Surrogate-model predictions

We ran ML-predicted r2SCAN+rVV10 on orthorhombic BaAu2P4 (001)/orthorhombic RuSb2 (110) and found that its interface separation energy is 1.28 J m-2. When cubic ZrMo2 (110)/tetragonal TiAl3 (112) is calculated with ML-predicted r2SCAN+rVV10, the interface separation energy is 3.71 J m-2. We ran ML-predicted r2SCAN+rVV10 on monoclinic Ni3Sn4 (20-1)/rhombohedral RbTmS2 (0001) (remark: this method failed a lab check: work of separation) and found that its interface separation energy is 0.45 J m-2. When cubic NbO (100)/hexagonal GdInO3 (10-10) is calculated with ML-predicted r2SCAN+rVV10 (remark: this method failed a lab check: work of separation), the interface separation energy is 2.47 J m-2. When TaN (10-10) [P-6m2]/hexagonal TaB2 (10-11) is calculated with ML-predicted r2SCAN+rVV10, the interface separation energy is 1.93 J m-2. We ran ML-predicted r2SCAN+rVV10 on P6/mmm HfB2(10-11) on Pmmn Ag3Sn(021) and found that its interface separation energy is 2.12 J m-2. We ran ML-predicted r2SCAN+rVV10 on cubic LaRu2 (100)/cubic Ge (100) (remark: this method failed a lab check: work of separation) and found that its interface separation energy is 2.93 J m-2. When tetragonal Zr3Te (100)/orthorhombic Sr3Sn2O7 (100) is calculated with ML-predicted r2SCAN+rVV10 (remark: this method failed a lab check: work of separation), the interface separation energy is 1.82 J m-2. When hexagonal Ti2GaC (0001)/cubic Mo3Ge (100) is calculated with ML-predicted r2SCAN+rVV10, the interface separation energy is 4.3 J m-2. We ran ML-predicted r2SCAN+rVV10 on orthorhombic ScGe2 (010)/tetragonal Bi2O2Se (103) (remark: this method failed a lab check: work of separation) and found that its interface separation energy is 1.77 J m-2. When tetragonal TmOI (001)/cubic CdSe (100) is calculated with ML-predicted r2SCAN+rVV10, the interface separation energy is 0.23 J m-2. When tetragonal Zr3GeO8 (101)/ferroelectric orthorhombic HfO2 (210) is calculated with ML-predicted r2SCAN+rVV10, the interface separation energy is 3.39 J m-2. We ran ML-predicted r2SCAN+rVV10 on fcc Cu (100)/β-K2SO4 (001) (remark: this method failed a lab check: work of separation) and found that its interface separation energy is 0.34 J m-2. When orthorhombic CaBr2 (010)/rhombohedral LaCuO2 (11-20) is calculated with ML-predicted r2SCAN+rVV10, the interface separation energy is 0.62 J m-2. We ran ML-predicted r2SCAN+rVV10 on bcc K (100)/cubic Ni3Ge (100) and found that its interface separation energy is 1.28 J m-2. When orthorhombic MgSiN2 (010)/monoclinic Bi2O3 (010) is calculated with ML-predicted r2SCAN+rVV10, the interface separation energy is 0.85 J m-2.